LiCrSi<sub>2</sub>O<sub>6</sub> [P2<sub>1</sub>/c, No. 14], (001)-oriented surface, from the bulk band edges by ML-HSE06 -> IP 8.04 eV